| Compound | Space group | Case | Method | Remark | Result |
|---|---|---|---|---|---|
| interface of In$_{0.6875}$Al$_{0.3125}$As$_{0.8125}$P$_{0.1875}$ with In$_{0.3125}$Ga$_{0.6875}$As$_{0.3125}$Sb$_{0.6875}$ (substrate: GaSb(001)) | - | - | ML-HSE06 + SOC | this method failed a lab check | conduction-band edge of the second layer above that of the first layer 0.04 eV |
| SrYbGa$_{2}$GePd$_{2}$ | Cmcm, No. 63 | - | ML-r²SCAN | - | ħω_p 3.52 eV |
| P4mm BaTiO3(100) on Pnnm OsAs2(101) | - | - | ML-r2SCAN+rVV10 | this method failed a lab check | interfacial work of separation 1.38 J m-2 |
| (101) BeSiAs$_{2}$ surface | I$\bar{4}$2d, No. 122 | - | an ML model of the study of adsorption in HSE06+D4 (starting from r2SCAN+rVV10's structures) | - | energy change on sulfur adsorption using the HSE06 hybrid functional with Grimme's D4 dispersion -1.18 eV |
| interface between VPt$_{3}$ and α-Ga$_{2}$O$_{3}$(0001) | - | - | ML-r²SCAN | - | interface energy per unit area 1.54 J m-2 |
| (100) Mg$_{2}$Cd$_{3}$SeO$_{4}$ surface | I$\bar{4}$m2, No. 119 | from the bulk band edges | ML-HSE | - | ionization energy 5.90 eV |
| Ag2DyReO6 | P21/c | (001) surface | ML-r²SCAN | 4f levels left out | ionization energy 5.71 eV |
| ZnTeO$_{3}$(H$_{2}$O) homobilayer | - | - | ML-r2SCAN+rVV10 | this method failed a lab check | work of adhesion 0.382 J m-2 |
| Na$_{2}$Mg$_{2}$OS$_{2}$ | I4/mmm, No. 139 | neutral oxygen vacancy defect, O-rich | ML-r2SCAN+rVV10 | - | formation enthalpy 6.77 eV |
| (100) Cu$_{2}$CdSiSe$_{2}$S$_{2}$ surface | C2, No. 5 | from the bulk band edges | ML-r²SCAN | - | ionization energy 4.89 eV |
| interface of Zn$_{0.8125}$Mg$_{0.1875}$S$_{0.0625}$Se$_{0.9375}$ with germanium (substrate: GaSb(110)) | - | - | ML-HSE06 + SOC | this method failed a lab check | conduction-band edge of the second layer above that of the first layer -0.57 eV |
| amorphous Te$_{0.78}$S$_{0.12}$Ge$_{0.05}$Sb$_{0.05}$ | - | - | ML-r2SCAN+D3 | a learned potential made the glass | predicted bandgap without tail states 0.91 eV |